{"compound": "Na7O2Cl3", "space_group": "No. 139", "method": "ML-DFT-r2SCAN", "estimated band gap [eV]": 2.62}
{"compound": "film of Ti5Si3 on β-Ga2O3(-201)", "method": "ML-DFT-r2SCAN", "interface energy [J/m²]": -2.19}
{"compound": "MgCdZn2O4", "space_group": "No. 82", "method": "ML-DFT-r2SCAN", "electronic permittivity by r2SCAN": 4.14}
{"compound": "AlF3", "space_group": "Pnma", "system": "F migration by the interstitial mechanism, charge: -1, path: the easiest", "method": "ML-r2SCAN on a learned potential's paths", "migration barrier [eV]": 0.05}
{"compound": "In0.75Ga0.25As/In0.9375Ga0.0625As0.4375P0.5625 heterojunction, strained to GaSb (110)", "method": "ML-HSE06 + SOC", "remark": "this method failed a lab check", "hole barrier from the first layer into the second [eV]": 0.18}
{"compound": "P2Se3 bilayer", "method": "ML-r2SCAN+rVV10", "remark": "this method failed a lab check", "work of separation [J/m²]": 0.267}
{"compound": "Ni(100)/single-layer WSSe (Se side down)", "method": "ML-r2SCAN+rVV10", "unrelaxed work of separation [J/m²]": 1.26}
{"compound": "La3Mg2Al6Ga3Rh4", "space_group": "No. 146", "method": "ML-DFT-r2SCAN", "estimated band gap [eV]": 0.00}
{"compound": "Zr3Sc9Ag11Sb3P9", "space_group": "No. 44", "method": "ML-DFT-r2SCAN", "estimated band gap [eV]": 0.00}
{"compound": "HfTi2Ru5", "space_group": "No. 55", "method": "ML-DFT-r2SCAN", "plasma frequency [eV]": 3.90}
{"compound": "Ca2Ge2Si", "space_group": "No. 12", "method": "ML-DFT-r2SCAN", "energy of formation [eV per atom]": -0.54}
{"compound": "CaRhGe3", "space_group": "No. 107", "system": "pair of Ge_Rh and Rh_Ge antisite defects, charge: 0", "method": "ML-DFT-r2SCAN", "energy to exchange two nearby atoms [eV]": 1.19}
{"compound": "KSn6Ta24NbLa32", "space_group": "No. 160", "system": "(10-11)-oriented surface", "method": "ML-r2SCAN+rVV10", "surface energy [J/m²]": 1.08}
{"compound": "interface between Bi(0001) and Hf-terminated orthorhombic perovskite-structured SrHfO3(101)", "method": "ML-r2SCAN+rVV10 with HSE06 band edges", "electron barrier [eV]": 3.20}
{"compound": "SrSmSbS4", "space_group": "Pnma", "system": "(101) surface", "method": "ML-r2SCAN+rVV10", "surface energy [J/m²]": 0.58}
{"compound": "CuHg2AsSe4", "space_group": "I-42m", "method": "ML-r2SCAN+rVV10", "remark": "without LO-TO splitting", "top optical phonon [cm⁻¹]": 228}